Estimated by a model fitted to DFT

Q: What does ML-predicted r²SCAN+rVV10 give for a HfRu(110)/AlTaO₄(010) stack (remark: this method failed a lab check: work of separation)?
A: The work of separation is 2.36 J/m².

Task: estimate the ML-predicted r²SCAN+rVV10 result for Fm-3m ThSe(100) on Fm-3m NbC(100).
Answer: work of separation 1.54 J/m²

Q: What does ML-predicted r²SCAN+rVV10 give for the Ir(001)/α-cristobalite-type SiO₂(001) interface (remark: this method failed a lab check: a work of adhesion's change between two substrates)?
A: The work of separation is 2.14 J/m².

Task: estimate the ML-predicted r²SCAN+rVV10 result for P21/m MoTe2(001) on Pm-3m SrMg(100).
Answer: work of separation 1.22 J/m²